Estimated by a model fitted to DFT

{"formula": "HfO2", "sg": "Pca21", "case": "Ti_Hf-Co_i pair", "xc": "surrogate HSE06", "remark": "shallow levels aren't counted", "transition level above valence band (-1/-2) [eV]": 5.07}
{"formula": "α-Al2O3", "case": "C on Al's site next to P on O's site", "xc": "ML-estimated HSE06", "remark": "shallow levels aren't counted", "position of the +6/+4 level above the VBM [eV]": 0.32}
{"formula": "3C-SiC", "case": "Sn interstitial, q = 0", "xc": "ML-HSE06", "migration barrier [eV]": 2.3}